GaAs0.75P0.25/Al0.25Ga0.75P on In0.1875Ga0.8125P(110) was studied in ML-HSE06+SOC (remark: this method failed a lab check), where its band offset CBM(Al$_{0.25}$Ga$_{0.75}$P) − CBM(GaAs$_{0.75}$P$_{0.25}$) equals 0.0 eV.
Within ML-r2SCAN meta-GGA, Sr$_{12}$La$_9$Zn$_6$Si$_2$Ge$_4$ (space group Im$\bar{3}$m) is found to have a K$_0$ of 35 GPa.
Within ML-r2SCAN+rVV10 with HSE06 band edges, CuZn(110) on SrO-ended SrTiO3(001) (cubic perovskite structure) is found to have an electron injection barrier of 1.1 eV.
Within an ML model of the study of adsorption in HSE06+D4 (starting from r2SCAN's structures), the (10$\bar{1}$4) surface of Sr$_4$Ca$_6$Pr$_6$Ho$_4$O$_{25}$ (space group R3c) is found to have a ΔE$_{ads}$ of H (HSE06-D4) of -0.3 eV.
MgSiNi$_2$ (space group I4/mmm) was studied in ML-r2SCAN meta-GGA, where its K$_0$ equals 149 GPa.
Within an ML model of a learned potential, Mg$_{0.58}$Si$_{0.27}$Ti$_{0.09}$Al$_{0.06}$O$_x$ glass is found to have a density of 2.9 g cm⁻³.
Ag(001) on CaWO4(001) (scheelite structure) was studied in ML-r2SCAN+rVV10 (remark: this method failed a lab check), where its interfacial work of separation equals 0.5 J/m^2.
Within ML-r2SCAN meta-GGA, Co4NiIr5 (space group Amm2) is found to have an E$_{form}$ of 0.0 eV/atom.
P-3m1 MgCl2(0001) on R-3m CdCl2(0001) was studied in ML-r2SCAN+rVV10 with HSE06 band edges, where its band offset VBM(MgCl$_2$) − VBM(CdCl$_2$) equals -0.1 eV.
Within ML-r2SCAN meta-GGA, the (0001) surface of V$_6$CoSnTe$_8$S$_4$ (space group P3m1) is found to have a work function φ of 4.9 eV.
Within ML-r2SCAN+rVV10, amorphous Zr15Se54Te31 (remark: a learned potential made the glass) is found to have an elastic modulus of 22 GPa.
hafnium zirconium niobium oxynitride glass (Hf$_{0.62}$Zr$_{0.27}$Nb$_{0.11}$O$_{0.822}$N$_{0.822}$) was studied in ML-r2SCAN+rVV10 (remark: a learned potential made the glass), where its elastic modulus equals 159 GPa.
Within ML-r2SCAN with HSE06 band edges, YAu on F-terminated diamond(110) (remark: this method failed a lab check) is found to have an electron injection barrier of 0.7 eV.
Within ML-r2SCAN+rVV10 with HSE06 band edges, a cubic La$_2$O$_3$(110)/tetragonal Pb$_2$ZrTiO$_6$(110) [perovskite (100)] heterostructure is found to have a band offset VBM(La$_2$O$_3$) − VBM(Pb$_2$ZrTiO$_6$) of -0.8 eV.
Within ML-r2SCAN+rVV10, the (11-20) surface of AlSi2C2N (space group P3m1) is found to have a valence band maximum below the vacuum level of 5.2 eV.
Within ML-r2SCAN+rVV10 with HSE06 band edges, the Sn(100)–ZnWO$_4$(010) (wolframite structure) interface is found to have an electron injection barrier of 0.6 eV.
Within ML-DFT-LDA, Fe2V2W2Ni (space group P4/mmm) is found to have a modulus of elasticity in shear of 104 GPa.
The (110) surface of LaZr (space group P4/mmm) was studied in ML-r2SCAN meta-GGA, where its surface energy equals 0.9 J/m^2.
Mn$_2$VO$_3$(RbO$_4$) (space group Cm) was studied in ML-r2SCAN+U and HSE06, where its static dielectric constant ε$_0$ equals 11.
Cmcm ScGe2(021) on I-42d CdSnAs2(100) was studied in ML-r2SCAN+rVV10 (remark: this method failed a lab check), where its interfacial work of separation equals 1.2 J/m^2.
A Cu antisite on the Fe site (CuFe) in Cu$_3$FeRh$_4$O$_9$ (space group C2/m) was studied in ML-HSE06 hybrid DFT (remark: further charges may be stable), where its ε(-1/0) − E$_v$ equals 0.8 eV.
Ti$_4$CoGe (space group P4/mcc) was studied in ML-r2SCAN meta-GGA, where its E$_{form}$ equals -0.4 eV/atom.
Within ML-r2SCAN+rVV10, AgAlSiSe$_4$ (space group I$\bar{4}$) (calculated at 300 K) is found to have a lattice thermal conductivity κ$_l$ in the absence of isotopic disorder of 2.1 W/m-K.
Within ML-r2SCAN+rVV10, a stack of two NbGeTe$_3$ monolayers (remark: this method failed a lab check) is found to have a work of adhesion of 0.32 J/m^2.
C$_{16}$H$_{12}$AgClBi$_2$O$_4$S (space group P$\bar{1}$) was studied in ML-r2SCAN+rVV10, where its modulus of elasticity in shear equals 7 GPa.
Within ML-r2SCAN+U, Ag(VO)$_2$(PO$_4$)$_2$ (space group P2$_1$/c) is found to have an effective mass of electrons of 11 mₑ.
ZrCr$_2$ on CdS(000$\bar{1}$) was studied in ML-r2SCAN meta-GGA, where its interfacial energy γ equals -0.8 J/m^2.
Ce$_2$RhGa$_3$ (space group Cm) was studied in ML-r2SCAN+rVV10, where its modulus of elasticity in shear equals 31 GPa.
Ge$_{0.36}$Se$_{0.34}$As$_{0.19}$S$_{0.11}$ glass was studied in ML-r2SCAN+D3 (remark: a learned potential made the glass), where its energy of formation equals -0.1 eV/atom.
Si$_{0.65}$Ba$_{0.3}$Al$_{0.05}$O$_x$ glass was studied in ML-r2SCAN with HSE06's shift (remark: a learned potential made the glass; this method failed a lab check), where its estimated E$_{Tauc}$ equals 6.2 eV.
hafnium aluminum oxynitride glass (Hf$_{0.78}$Al$_{0.22}$O$_{1.494}$N$_{0.264}$) was studied in ML-r2SCAN+rVV10 (remark: a learned potential made the glass), where its formation energy E$_f$ equals -3.3 eV/atom.
The (001) surface of ZnGa$_4$Al$_4$ (space group I4/mmm) was studied in ML-r2SCAN meta-GGA, where its work function φ equals 4.3 eV.